Estimated by a model fitted to DFT

tetragonal FePt (101) on fcc Pt (110)
functional: ML-estimated r²SCAN+rVV10
work of interfacial separation: 3.75 J m-2